Estimates only: a machine-learned model predicted what each named method would give, and no value below is a calculation or measurement. Some random noise has been added.

Method: surrogate r2SCAN+rVV10; property: relaxed film-substrate work of separation; structure: TiN(001) in contact with B-terminated Ta2B(001) (CuAl2 structure) across an interface containing 2.2 S atoms per square nanometre (remark: this method has passed no lab check, and failed one on pairs that react); value: 1.2 J m-2.
Our surrogate r2SCAN+rVV10 estimate of the separation energy per unit area (after relaxation, impurity kept on the side that minimizes the energy) for Sb(0001) on W2C(111) (ζ-Fe2N structure) with an amount of S equivalent to 2/3 ML where the two meet (remark: this method has passed no lab check, and failed one on pairs that react) is 0.4 J m-2.
For reference, the surrogate r2SCAN interfacial work of separation for Co(0001) on Y2SiO5(-111) (X2 oxyorthosilicate structure) with S impurities at 5.3e14 cm⁻² trapped beneath the film (remark: not checked against measurements) is 0.29 J m-2.
Modelling a layer of Pb(111) on a substrate of AlF3(01-12) (rhombohedral trifluoride structure) with P at an areal density of 10.4 nm^-2 sandwiched between them (remark: not checked against measurements) with surrogate r2SCAN, one finds that the relaxed work of separation (impurity left on the energetically preferred surface) is 0.3 J m-2.
In the case of V-terminated V2AlC(0001) (211 MAX structure) coated with Sn(100), with 7.0 atoms/nm² of N at the boundary (remark: not checked against measurements), the relaxed adhesion energy (work per area to split the interface, minimized over which surface keeps the impurity) from surrogate r2SCAN is 0.8 J m-2.
